Estimates for ideal, clean interfaces

We ran estimated r2SCAN+rVV10 on a Fd3̄m LiZn(100)/Fm3̄m ThO₂(110) junction (remark: this method failed a lab check: work of separation) and found that its interfacial work of separation is 1.06 J/m2. We ran estimated r2SCAN+rVV10 on a P6₃/mcm Zr₅Ge₃(0001)/Fm3̄m Na₂S(111) junction (remark: this method failed a lab check: work of separation) and found that its interfacial work of separation is 1.27 J/m2.